{"formula": "cubic CdTe(110)/tetragonal CuAl2(110) interface", "xc": "ML-r²SCAN+rVV10", "remark": "this method failed a lab check", "work of separation [J/m²]": 0.91}
{"formula": "hexagonal AcCl3(11-20)/tetragonal AgInS2(110) interface", "xc": "ML-r²SCAN+rVV10", "remark": "this method failed a lab check", "work of separation [J/m²]": 0.37}
{"formula": "Fm-3m Au(110) on Fm-3m Rh2P(100)", "xc": "ML-r²SCAN+rVV10", "remark": "this method failed a lab check", "work of separation [J/m²]": 3.50}
{"formula": "Fm-3m SrF2(111) on I-42d CuInTe2(110)", "xc": "ML-r²SCAN+rVV10", "remark": "this method failed a lab check", "work of separation [J/m²]": 0.34}
{"formula": "tetragonal BaO2(001)/tetragonal Ba2SnO4(001) interface", "xc": "ML-r²SCAN+rVV10", "remark": "this method failed a lab check", "work of separation [J/m²]": 0.57}
{"formula": "cubic VN(100)/enargite-type Cu3PSe4(110) interface", "xc": "ML-r²SCAN+rVV10", "remark": "this method failed a lab check", "work of separation [J/m²]": 0.70}
{"formula": "cubic NiAl(111)/hexagonal SrPd5(10-10) interface", "xc": "ML-r²SCAN+rVV10", "remark": "this method failed a lab check", "work of separation [J/m²]": 4.00}
{"formula": "tetragonal Si3Ge(110) [diamond structure (100)]/tetragonal HfO2(100) interface", "xc": "ML-r²SCAN+rVV10", "remark": "this method failed a lab check", "work of separation [J/m²]": 1.61}
{"formula": "tetragonal Sr3SiO5(101)/cubic ZrO2(110) interface", "xc": "ML-r²SCAN+rVV10", "remark": "this method failed a lab check", "work of separation [J/m²]": 1.86}
{"formula": "R-3 Y6WO12(11-20) on P212121 BaGeO3(001)", "xc": "ML-r²SCAN+rVV10", "remark": "this method failed a lab check", "work of separation [J/m²]": 1.18}
{"formula": "hexagonal BN(0001)/β-PbF2(111) interface, lattice match 3", "xc": "ML-r²SCAN+rVV10", "remark": "this method failed a lab check", "work of separation [J/m²]": 0.33}
{"formula": "C2/m Nb2Se(100) on Pnma LaAsTe(001)", "xc": "ML-r²SCAN+rVV10", "remark": "this method failed a lab check", "work of separation [J/m²]": 1.15}